Machine-learning estimates, not calculations

ML-predicted HSE predicts that a pair made of a niobium-on-gallium substitution and a scandium-on-gallium substitution in beta-gallium oxide has an E_b (n-type limit, E_F = E_c, energy released on pairing) of 0.12 eV.
ML-HSE predicts that a pair made of an iron-on-zirconium substitution and cobalt at an interstitial site in monoclinic zirconia (#14) has an E_b ((Fe_Zr-Coᵢ)³⁻ from Fe_Zr²⁻ + Coᵢ⁻, energy released on pairing) of 0.4 eV.
surrogate HSE gives a pair made of an arsenic-on-oxygen substitution and a hafnium-on-aluminum substitution in sapphire (alumina) an E_b ((As_O-Hf_Al)³⁺ from As_O²⁺ + Hf_Al⁺, energy released on pairing) of -0.25 eV.
ML-estimated HSE gives a pair made of a lutetium-on-hafnium substitution and chromium at an interstitial site in monoclinic hafnium oxide an E_b ((Lu_Hf-Crᵢ)³⁻ from Lu_Hf⁻ + Crᵢ²⁻, energy released on pairing) of -0.22 eV.
ML-HSE predicts that a pair made of a palladium-on-silicon substitution and a sulfur-on-carbon substitution in 4H-silicon carbide has an E_b (neutral pair from neutral constituents, energy released on pairing) of 4.59 eV.
ML-HSE gives a pair made of an iron-on-boron substitution and a phosphorus-on-nitrogen substitution in hexagonal boron nitride an E_b ((Fe_B-P_N)³⁺ from Fe_B⁺ + P_N²⁺, energy released on pairing) of 2.19 eV.